Estimates, from a fitted model

# ML-estimated band-gap energy [eV]; ML-estimated formation enthalpy per atom [eV/atom]; ML-estimated thermal conductivity [W/(m K)]
ZnSmCsS₃: 3.23 -1.78 1.06
Ba3Ta2(SO4)4: 4.45 -2.47 1.84
Cr₁.₈Se₄Yb₀.₂Zn: 1.20 -0.85 2.54
Tl4V2Sn2Se15: 1.04 -0.39 0.52
Co₀.₉₇Ta₀.₀₃Sb₂: 0.18 -0.16 4.70
PdTb₂Se₅: 0.71 -1.41 4.08
Bi₂S₄Zn: 1.37 -0.50 0.90
CoVCa₂O₆: 1.24 -2.63 2.83
hexagonal La₃WBr₂.₉₅Cl₀.₀₅O₆ (P6₃/m, #176): 3.60 -3.03 1.38
C₃Se₄: 2.13 0.47 2.43
Cu₃HoK₂Te₄: 1.20 -0.85 0.92
Sr₀.₁₂SePb₀.₈₈: 0.50 -0.67 0.92
Si₃Sb₃Au: 0.66 0.01 2.85
Sr3Ga6W2Se13S3: 2.03 -1.03 0.73
Bi0.7Sb1.3Te3: 0.16 -0.13 1.20
tetragonal ZnBe₂N₂ (I4/mcm, #140): 3.40 -0.84 11.9
Fe₀.₃₂Ti₂S₃.₈₈Se₀.₁₂: 0.21 -1.41 1.64
Sr0.3Ba0.7MnO3: 2.24 -2.57 2.18
MnBO2Br: 4.64 -2.09 2.67
In₂Se₄Pd: 1.13 -0.55 1.88
Fe₂TbO₅: 1.49 -2.42 4.14
P₂La₀.₀₁Pt₀.₉₉: 0.57 -0.77 34.3
hexagonal Gd₀.₉₅Eu₀.₀₅H₃O₃ (P6₃/m, #176): 5.70 -2.09 3.01
HgCuS₂: 0.94 -0.23 1.72
PbW₂MoO₈: 1.70 -2.01 2.55
rhombohedral Li₀.₉₅Sn₀.₀₀₇₅Mn₀.₀₁₇₅TaO₃ (R3c, #161): 4.10 -2.93 4.67
Ba₇GeN₆: 1.23 -0.76 1.15
Li7.73Na0.27IrO6: 1.10 -1.86 3.83
NiRh₂O₄: 1.78 -1.04 7.5
CrAgF₂S₆: 1.46 -0.75 1.15
Rb₆Ge₂O₇: 4.36 -1.95 1.19
K3AuS3: 2.20 -1.00 0.87